- Zn2SiO4-II, Si-site W (WSi): an ML model of the study of a defect (r²SCAN, against HSE06's band edges) (remark: further charges may be stable) defect's formation energy in mid-gap, under the growth that favours it 0.2 eV
- monolayer PdS2 on Ag(110): ML-r²SCAN+rVV10 unrelaxed work of separation 0.8 J/m²
- Cu1 Ga1 Mg2 S4 in Fmmm: ML-r²SCAN mean lattice thermal conductivity with one isotope of each element at 300 K by the Boltzmann equation in r2SCAN 4 W/(m K)
- As1 K1 Ni1 O4 in Imma, (211) surface: ML-r²SCAN+U ionization potential 5.5 eV
- film of hexagonal LaZn5(10-10) on tetragonal Ba4As2O(001): ML-r²SCAN+rVV10 with HSE06 band edges (remark: this method failed a lab check) electron barrier 0.2 eV
- Cu3 N1 Ru16 Sc9 Zn3 in P3, (01-12) surface: ML-r²SCAN work function 4.0 eV
- ZnSe in P63mc, In on Zn's site: ML-HSE06 (remark: further charges may be stable) transition level above valence band (+1/0) 2.4 eV
- 1L-PdSe2/PtTe: ML-r²SCAN+rVV10 unrelaxed work of separation 0.3 J/m²
- amorphous 68Sc2O3–32Lu2O3 (mol%): ML-r²SCAN (remark: a learned potential made the glass) static dielectric constant 18
- Ca2 Li1 N1 O1 in P4/mmm: ML-HSE06 predicted band gap 1.8 eV
- BaSrMgAsP in Cmc21: ML-r²SCAN and r²SCAN+rVV10 electronic permittivity 7.5
- Al5 Hf3 O20 in Pba2: ML-r²SCAN+U hole mass 8 m_e
- amorphous Pd72Al28 oxynitride with 37% N: ML-r²SCAN (remark: a learned potential made the glass) predicted gap with tail states 1.9 eV
- In0.375Ga0.625N/In0.0625Al0.625Ga0.3125N heterojunction, strained to ZnO (0001): ML-HSE06 + SOC (remark: this method failed a lab check) electron barrier from the first layer into the second 1.4 eV
- a-SiO2/a-HfO2 heterostructure with a ternary oxide interlayer of 50 cation% C and 50 cation% Sm: ML-r²SCAN (remark: a learned potential made the glass; this method failed a lab check; the HfO2 is largely crystalline) threshold shift -0.48 V
- ScZrSb2 in Pmma, neutral Sb vacancy, Sb-rich: ML-r²SCAN+rVV10 formation energy 3.3 eV
- Gd1 Nb4 O16 P3 in P-43m: ML-HSE06 predicted band gap 1.2 eV
- film of orthorhombic IrSi(101) on monoclinic HfSe3(001): ML-r²SCAN+rVV10 with HSE06 band edges (remark: this method failed a lab check) electron barrier 0.2 eV
- Ba3 O7 Os1 in P4/mbm: ML-r²SCAN formation energy -2.2 eV per atom
- Am1 Ce1 O8 V2 in I-4m2, (100) surface: an ML model of the study of adsorption in HSE06 (starting from r²SCAN+rVV10's structures) adsorption energy of O by HSE06 2.3 eV
- Ba2 Cd1 O3 in P4/n, O interstitial (O_i): ML-r²SCAN with HSE06 band edges (remark: further charges may be stable) transition level above valence band (0/-1) 1.7 eV
- Pd5 Zn1 in Cmcm: ML-r²SCAN predicted band gap 0.0 eV
- Al15 As14 P2 Tl1 in P1: ML-r²SCAN electronic permittivity by r2SCAN 9
- LiHf3TaV7 in P63/mmc: ML-r²SCAN formation energy 0.1 eV per atom
- Cd1 Cs1 Gd1 Se3 in Pm, (10-2) surface: ML-r²SCAN+rVV10 surface energy 0.5 J/m²
- monolayer ZrNCl on Zn(0001): ML-r²SCAN+rVV10 with HSE06 band edges (remark: this method failed a lab check) electron barrier 0.2 eV
- Al3 Rb1 Sb2 Te2 in P4_2/mmc: ML-HSE06+D3 formation energy -0.5 eV per atom
- MgV2O6 in P-1: ML-r²SCAN shear modulus 48 GPa
- amorphous As35Sb16S49: ML-r²SCAN+D3 (remark: a learned potential made the glass) predicted gap without tail states 1.8 eV
- Bi2 Ca1 O6 in P-31m, (10-12) surface, from the bulk band edges: ML-HSE06 ionization potential 8.5 eV
- PdH on GaP(001): ML-r²SCAN with HSE06 band edges (remark: this method failed a lab check) electron barrier 1.3 eV
- Nb1 Rb1 S1 Te1 in P-1: ML-evGW0 predicted band gap 1.0 eV